Machine-learning estimates for real and hypothetical materials (not calculations)

Task: estimate the ML-r2SCAN result for Ho4Fe3CoSi4C2 [No. 12].
Answer: resistivity at 300 K 71 μΩ cm

Task: estimate the ML-r2SCAN with HSE06 band edges result for Cl on O's site in Cu2MgSiO5 [C2/m] (remark: further charges may be stable).
Answer: transition level above valence band (+1/0) 2.67 eV

Task: estimate the ML-r2SCAN+rVV10 result for NaPbCdBr5 [No. 14].
Answer: estimated band gap 3.59 eV

Q: What does ML-r2SCAN give for the (10-14) surface of SrMnS2 [R-3m]?
A: The ionization potential is 4.14 eV.

Q: What does ML-r2SCAN give for Ba3Be2V4O15 [No. 69]?
A: The mean linear thermal expansion at 300 K is 9.5 ppm/K.

Task: estimate the ML-r2SCAN+rVV10 result for orthorhombic NiGe(001)/tetragonal Ba2PbO4(112), fit 3 (remark: this method failed a lab check).
Answer: work of separation 2.02 J/m²

Q: What does ML-r2SCAN+rVV10 with HSE06 band edges give for La(111) on PbWO4(101) (scheelite structure)?
A: The electron barrier is 0.97 eV.

Q: What does ML-RPBE give for the (211) surface of ZrC [No. 223]?
A: The adsorption energy of H by RPBE is -0.89 eV.

Q: What does ML-r2SCAN give for amorphous Si83Al13Ti4 oxynitride with 65% N (remark: a learned potential made the glass)?
A: The static dielectric constant is 7.9.

Q: What does ML-r2SCAN+rVV10 give for monoclinic PbTi3O7(100)/orthorhombic TiSi(110) (remark: this method failed a lab check)?
A: The work of separation is 1.44 J/m².

Q: What does ML-r2SCAN+rVV10 on a learned potential's paths give for Te migration by the interstitial mechanism in Y4Co2Te5 [I-42m] (path: the easiest)?
A: The migration barrier is 0.75 eV.

Q: What does an ML model of the study of adsorption in HSE06 (starting from r2SCAN's structures) give for the (010) surface of P3Ir3Pd2Ru [No. 14]?
A: The adsorption energy of O by HSE06 is 0.61 eV.